Values estimated by a neural network

Ir-Rh-Zn compound IrRh2Zn [R-3m, no. 166]
functional: ML-DFT-r2SCAN
shear modulus: 117 GPa

ScPt4In [Amm2]
functional: ML-DFT-r2SCAN
shear modulus: 65 GPa

Cs6Zn5Cd5O8 [P21]
functional: ML-r2SCAN+U
shear modulus: 10.3 GPa

potassium uranium hafnium nitride (K2UHfN4) [P2/m, no. 10]
functional: ML-DFT-r2SCAN
shear modulus: 61 GPa

Zr-Fe-Rh compound Zr2Fe3Rh4 [Fmmm, no. 69]
functional: ML-DFT-r2SCAN
shear modulus: 68 GPa

magnesium cadmium strontium oxide (MgCdSr2O4) [Pmn21, no. 31]
functional: ML-DFT-r2SCAN
shear modulus: 26.3 GPa

sodium lithium uranium sulfide (NaLi3US5) [I4132, no. 214]
functional: ML-r2SCAN+rVV10
shear modulus: 21.6 GPa

strontium gallium telluride (SrGa2Te4) [P2/m, no. 10]
functional: ML-r2SCAN+rVV10
shear modulus: 15.8 GPa

Mn6ZnFe3Au2 [P4mm]
functional: ML-DFT-r2SCAN
shear modulus: 50 GPa

Ni2Ti2AsPO12 [P-31c, no. 163]
functional: ML-r2SCAN+U+rVV10
shear modulus: 91 GPa

Ti2OTe3 [P-3m1, no. 164]
functional: ML-r2SCAN+rVV10
shear modulus: 20.5 GPa

La5GeS4 [I4/mmm, no. 139]
functional: ML-r2SCAN+rVV10
shear modulus: 44.0 GPa

Mo3TiCaSi8C16 [P-6m2, no. 187]
functional: ML-DFT-r2SCAN
shear modulus: 141 GPa

tantalum manganese tin oxide (Ta3Mn4Sn3O16) [Immm, no. 71]
functional: ML-r2SCAN+U
shear modulus: 65 GPa

Cr6NbNa2Ba3O20 [P4/mmm, no. 123]
functional: ML-DFT-r2SCAN
shear modulus: 104 GPa

Y2Ag2C [R-3m]
functional: ML-DFT-r2SCAN
shear modulus: 31.6 GPa